Formula & Symmetry & Theory & Result \\
\hline
Hf$_{2}$Mn$_{3}$Be$_{6}$SiNi$_{3}$ & R3m & ML-r2SCAN & predicted band gap including spin-orbit coupling 0.00 eV \\
Mg$_{4}$IrZn & I4/mcm & ML-r2SCAN & ε$_{2}$^inter(0.75 eV) 43.7 \\